Read every value below as a machine-learned estimate of what the stated method would give, not as a calculation or measurement. Some random noise has been added.

Within estimated hybrid DFT (HSE06), the binding energy (positive if they attract) (between neutral defects) for the Ag$_\text{La}$–Sn$_\text{La}$ center in hexagonal lanthanum(III) oxide comes to about 4.07 eV.
With the estimated hybrid DFT (HSE06) functional, the binding energy Eb (neutral defects, positive means attraction) for Be_Al–Sb_Al in wurtzite aluminum nitride (P6₃mc) works out to 4.99 eV.
As for a Co_{Ge}-Nb_{Ge} pair in α-germanium, the binding energy Eb (neutral defects, isolated defects minus complex) with estimated hybrid DFT (HSE06) comes out at 1.9 eV.
Evaluating the binding energy (positive if they attract) (between neutral defects) for boron-site platinum next to an arsenic vacancy in zinc-blende boron arsenide with estimated hybrid DFT (HSE06) gives 4.5 eV.
The estimated hybrid DFT (HSE06) value of the pairing energy (> 0 is attractive) for neutral pair from neutral constituents for Cl on Si's site next to interstitial Cu in diamond cubic Si (Fd-3m) is about 1.6 eV.
The value we adopt for the estimated DFT (r2SCAN) work of adhesion (energy per area to part the interface into relaxed surfaces, leaving the impurity where the energy is lower) of the sodium(110)/tantalum nitride (001) (rock salt type) interface with a sheet density of 1.0e15 oxygen atoms per cm² (remark: not checked against measurements) is 2.71 J m-2.
For a vacancy whose nearest neighbours include four C in diamond cubic Si (Fd-3m) after capturing one nitrogen atom in an interstitial position, we find the estimated hybrid DFT (HSE06) sequential binding energy (energy with which the preformed neutral cluster holds one further neutral interstitial) to be 1.7 eV.
The estimated hybrid DFT (HSE06) result for the attachment energy (one extra neutral interstitial joining a neutral cluster, positive if bound) of a vacant site bordered by three Se in substitutional positions in diamond cubic silicon with an extra titanium atom between lattice sites attached is 1.4 eV.
Estimated hybrid DFT (HSE06) puts the E$_{b}$ (> 0 is attractive) for neutral defects for the (Ag$_{i}$–P$_{Zr}$) defect complex in monoclinic ZrO$_{2}$ at about 1.3 eV.
The short answer is that the estimated DFT (r2SCAN) segregation energy (minimum dopant energy over interface sites minus its energy within the semiconductor) for an interstitial cobalt atom at the silicon(001) face beneath a layer of a-Si$_{0.9}$Ge$_{0.1}$O$_2$ (remark: an idealized interface; a learned potential made the glass) is -0.8 eV.
Within estimated hybrid DFT (HSE06), the binding energy (positive if they attract) (between neutral defects) for a pair made of a Sb-for-Ti substitution and a Te-for-O substitution in rutile TiO2 comes to -0.3 eV.
